# Predictions of a model fitted to DFT for possibly hypothetical materials (not simulated directly)

When amorphous S31Ga11Se58 is calculated with ML-r2SCAN+D3 (remark: a learned potential made the glass), the ΔE_form is -0.08 eV per atom.